- Ca3SO6 (space group R-3): ML-r2SCAN elastic stiffness constant C12 84 GPa
- CuInO₅Ta (space group Pnma, no. 62): ML-r2SCAN elastic stiffness constant C12 108 GPa
- RhPdZr (space group P6̄2m, no. 189): ML-r2SCAN elastic stiffness constant C12 164 GPa
- Be₂SiSe₆ (space group Im3̄, no. 204): ML-r2SCAN+rVV10 elastic stiffness constant C12 21 GPa